# Neural-network predictions for real and hypothetical materials

91.3SiO2-7.1P2O5-1.6Lu2O3 glass (mol%) by ML-r2SCAN+rVV10 (remark: a learned potential made the glass) -> density 2.40 g/cm³
57.7TeO2-21.2Al2O3-7.1Y2O3-14.1BaO glass (mol%) by ML-r2SCAN+rVV10 (remark: a learned potential made the glass) -> density 4.83 g/cm³
Mo87B3Ti7Zr3 glass by ML-DFT-r2SCAN (remark: a learned potential made the glass) -> density 9.34 g/cm³
53BaO-39SiO2-8TiO2 glass (mol%) by ML-r2SCAN+rVV10 (remark: a learned potential made the glass) -> density 4.41 g/cm³
94.2Al2O3-5.8SiO2 glass (mol%) by ML-r2SCAN+rVV10 (remark: a learned potential made the glass) -> density 3.16 g/cm³
amorphous Fe84Ge16 oxide by ML-r2SCAN+rVV10 (remark: a learned potential made the glass) -> density 5.01 g/cm³
57Ta2O5-18.4Nb2O5-24.6SrO glass (mol%) by ML-r2SCAN+rVV10 (remark: a learned potential made the glass) -> density 6.54 g/cm³
amorphous Si52Bi48 oxide by ML-r2SCAN+rVV10 (remark: a learned potential made the glass) -> density 5.75 g/cm³
amorphous Ca51Si41Y8 oxide by ML-r2SCAN+rVV10 (remark: a learned potential made the glass) -> density 3.06 g/cm³
amorphous Ta42Nb38Bi20 oxide by ML-r2SCAN+rVV10 (remark: a learned potential made the glass) -> density 6.48 g/cm³
25.8Al2O3-46.5TiO2-21.4ZnO-6.3MgO glass (mol%) by ML-r2SCAN+rVV10 (remark: a learned potential made the glass) -> density 3.80 g/cm³
Sb62S27Te11 glass by ML-r2SCAN+rVV10 (remark: a learned potential made the glass) -> density 5.32 g/cm³
Sb32Ge23Te45 glass by ML-r2SCAN+rVV10 (remark: a learned potential made the glass) -> density 5.77 g/cm³
amorphous Si48Al20Mg18Ni14 oxide by ML-r2SCAN+rVV10 (remark: a learned potential made the glass) -> density 2.85 g/cm³
40ZrO2-37TiO2-23HfO2 glass (mol%) by ML-r2SCAN+rVV10 (remark: a learned potential made the glass) -> density 5.91 g/cm³
88.3SiO2-11.7Sc2O3 glass (mol%) by ML-r2SCAN+rVV10 (remark: a learned potential made the glass) -> density 2.49 g/cm³
96.9MgO-3.1La2O3 glass (mol%) by ML-r2SCAN+rVV10 (remark: a learned potential made the glass) -> density 3.27 g/cm³
Fe49Co17Hf16Zr18 glass by ML-DFT-r2SCAN (remark: a learned potential made the glass) -> density 9.09 g/cm³
45.9CaO-36.5SiO2-17.6Al2O3 glass (mol%) by ML-r2SCAN+rVV10 (remark: a learned potential made the glass) -> density 2.82 g/cm³
P10Sn3Te54S33 glass by ML-r2SCAN+rVV10 (remark: a learned potential made the glass) -> density 4.52 g/cm³
amorphous Bi50Pb27Ta23 oxide by ML-r2SCAN+rVV10 (remark: a learned potential made the glass) -> density 8.35 g/cm³
75HfO2-25BaO glass (mol%) by ML-r2SCAN+rVV10 (remark: a learned potential made the glass) -> density 8.11 g/cm³
amorphous In16Ag7Si4Se73 by ML-r2SCAN+rVV10 (remark: a learned potential made the glass) -> density 5.06 g/cm³
amorphous Si73Sn20Ta7 oxide by ML-r2SCAN+rVV10 (remark: a learned potential made the glass) -> density 3.32 g/cm³
amorphous B62Si30Ta8 by ML-DFT-r2SCAN (remark: a learned potential made the glass) -> density 5.67 g/cm³
amorphous Ta48Fe35Zr11Si6 by ML-DFT-r2SCAN (remark: a learned potential made the glass) -> density 12.37 g/cm³
83.5SnO2-8.2SiO2-3.1Al2O3-5.2WO3 glass (mol%) by ML-r2SCAN+rVV10 (remark: a learned potential made the glass) -> density 6.11 g/cm³
50Nb2O5-32In2O3-18Al2O3 glass (mol%) by ML-r2SCAN+rVV10 (remark: a learned potential made the glass) -> density 5.07 g/cm³
Si0.64B0.25Ba0.11O1.306N0.306 glass by ML-r2SCAN+rVV10 (remark: a learned potential made the glass) -> density 2.75 g/cm³
63.9ZnO-33MgO-3.1In2O3 glass (mol%) by ML-r2SCAN+rVV10 (remark: a learned potential made the glass) -> density 4.83 g/cm³
50.3WO3-40.4MgO-9.3Al2O3 glass (mol%) by ML-r2SCAN+rVV10 (remark: a learned potential made the glass) -> density 5.14 g/cm³
64.6SiO2-26.6Ta2O5-8.9GeO2 glass (mol%) by ML-r2SCAN+rVV10 (remark: a learned potential made the glass) -> density 4.60 g/cm³